| Crystal | Space group | System | Method | Remark | Result |
|---|---|---|---|---|---|
| C5H4 | Pm | - | ML-DFT (r2SCAN) | - | direction-averaged coefficient of linear thermal expansion (CLTE) at room temperature 24 ×10⁻⁶ K⁻¹ |
| Ag(001) on V2C(110) (ζ-Fe2N structure) | - | - | ML-r2SCAN+rVV10 | this method failed a lab check | work of interfacial separation per unit area 2.6 J/m2 |
| C2/m NbAs2(10-1) on Pnma Ir2Si(100), fit 2 | - | - | ML-r2SCAN+rVV10 | this method failed a lab check | interface separation energy 3.0 J/m2 |
| Os(0001) in contact with lithiophosphate-type Li₃PO₄(110) | - | - | ML-r2SCAN+rVV10 with HSE06 band edges | - | electron barrier height 4.8 eV |
| tetragonal SrClF | #129 | (001) surface plane | ML-DFT (r2SCAN) | - | ionization energy 8.1 eV |
| Ba3Pt | R-3 | (10-14) surface | ML-DFT (r2SCAN) | - | electron work function 2.3 eV |
| trigonal GaGeSbTe | #156 | - | ML-hybrid DFT (HSE06) | - | predicted band gap 0.5 eV |
| AuIr–amorphous ZrO₂ interface | - | - | ML-DFT (r2SCAN) | a learned potential made the glass | work per unit area to separate the interface without relaxation 0.8 J/m2 |
| Pt3P | I-4 | - | ML-DFT (r2SCAN) | - | direction-averaged coefficient of linear thermal expansion (CLTE) at room temperature 9 ×10⁻⁶ K⁻¹ |
| film of hexagonal Ti(0001) on cubic CoAl₂O₄(110) | - | - | ML-r2SCAN+rVV10 with HSE06 band edges | this method failed a lab check | electron barrier height 2.4 eV |
| Bi2MgO4 | R-3m | - | ML-r2SCAN+rVV10 | - | rigidity modulus 22 GPa |
| orthorhombic AlCo₉La₂ | #65 | - | ML-DFT (r2SCAN) | - | plasma energy ħω_p 3.0 eV |
| tetragonal BiSrSb₂ | #123 | - | ML-r2SCAN+rVV10 | - | bulk elastic modulus 50 GPa |
| tetragonal Ba₂ZrO₄(110) on cubic PbTe(100) | - | - | ML-r2SCAN+rVV10 | this method failed a lab check | interface separation energy 0.6 J/m2 |
| cubic IrLi₅O₅ | #217 | - | ML-HSE06 with spin–orbit coupling | - | CBM effective mass 7 m_0 |
| PdPo7O16 | P1 | O and Po on each other's sites, charge: 0 | ML-DFT (r2SCAN) | - | site-exchange energy for two neighboring atoms 4.9 eV |
| orthorhombic InMnBiO₅ | #55 | (001) surface plane | ML-r2SCAN+U | - | ionization energy 5.2 eV |
| ScZrSn | Cmcm | - | ML-DFT (r2SCAN) | - | intraband plasma energy at the r2SCAN level 2.8 eV |
| orthorhombic Rh₃Fr₂S₄ | #69 | - | ML-r2SCAN+rVV10 | - | predicted band gap 0.4 eV |
| Y₃Au₂ contact on Si(100), with segregated P | - | - | ML-r2SCAN with HSE06 band edges | this method failed a lab check | electron barrier height 0.2 eV |
| In0.125Al0.5625Ga0.3125Sb/Zn0.625Cd0.375S0.125Se0.875 on GaSb(001) | - | - | ML-HSE06 with spin–orbit coupling | this method failed a lab check | CBM of Zn₀.₆₂₅Cd₀.₃₇₅S₀.₁₂₅Se₀.₈₇₅ relative to In₀.₁₂₅Al₀.₅₆₂₅Ga₀.₃₁₂₅Sb -0.9 eV |
| crystalline Pd–amorphous HfO₂ interface, interfacial oxygen 7 nm⁻² | - | - | ML-DFT (r2SCAN) | a learned potential made the glass | work per unit area to separate the interface without relaxation 1.8 J/m2 |
| monoclinic Pt₆Co₂V | #12 | - | ML-DFT (r2SCAN) | - | predicted band gap 0.0 eV |
| amorphous 41.8Al₂O₃-32.6CaO-14.2HfO₂-11.3SiO₂ (mol%) | - | - | ML-r2SCAN+rVV10 | a learned potential made the glass | density 3.7 g cm⁻³ |
| film of hexagonal Nb₄AlC₃(0001) on hexagonal WS₂(0001) | - | - | ML-r2SCAN+rVV10 with HSE06 band edges | this method failed a lab check | electron barrier height 0.6 eV |
| Hf6Al2N5 | C2/m | - | ML-r2SCAN, quasi-harmonic to first order | - | r²SCAN orientation-averaged coefficient of linear thermal expansion at room temperature 7 ×10⁻⁶ K⁻¹ |
| cubic BiGa₈As₇ | #216 | - | ML-DFT (r2SCAN) | - | κL (avg., isotopically pure, 300 K, r2SCAN-BTE) 20 W/m·K |
| tetragonal ordered Mg₀.₇₅Cd₀.₂₅Se₀.₁₂₅S₀.₈₇₅ | #115 | neutral vacancy on the S sublattice (VS), S-rich limit | ML-DFT (r2SCAN) | - | E_f 3.6 eV |
| amorphous 93SiO₂-7Al₂O₃ (mol%) | - | - | ML-r2SCAN+rVV10 | a learned potential made the glass | density 2.3 g cm⁻³ |
| amorphous 33.3Ta₂O₅-37.3SiO₂-29.3TiO₂ (mol%) | - | - | ML-r2SCAN+rVV10 | a learned potential made the glass | ΔE_form -3.1 eV per atom |
| P41212 TeO2(101) on Pm-3m LaAlO3(110) | - | - | ML-r2SCAN+rVV10 with HSE06 band edges | - | VBM of TeO₂ relative to LaAlO₃ 0.2 eV |
| monoclinic MgSiO₃ | #12 | (201̄) surface plane | ML-DFT (r2SCAN) | - | E_surf 0.8 J/m2 |